Estimates, from a fitted model

Table. ML-estimated band gap [eV].
Tb0.76RbBi0.24Se2: 1.77
Tb1.94La0.06Se3: 1.74
ZnCuHgGeS4: 1.61
Y3ScO6: 5.75
Hg1.95Co0.05GeSe4: 1.18
K0.98Na0.02F: 10.42
Tl2Ag4S3: 1.20
RbAgC6N6: 4.22
CsMg0.98Fe0.02AsS4: 2.40
Tl2Si2Se7: 1.75
Ba2As1.8Bi0.2Se5: 1.37
AgAlBr4: 4.56
Al0.2In0.8CuS2 (I-42d): 1.70
ZnAs6Se8I4: 1.71
CoBiS (Pbca): 0.17
In0.9Ga1.1HgSe4: 1.75
KSc2BiO5: 3.35
Ir0.603La0.067S2: 1.52
SrTeMo2Se9: 1.12
InAs0.04Sb0.96: 0.17
AsSeBr: 2.02
NdGaP2: 1.11
Ba2B2PH3Cl18: 5.25
Gd2Hf1.2O7Zr0.8: 4.84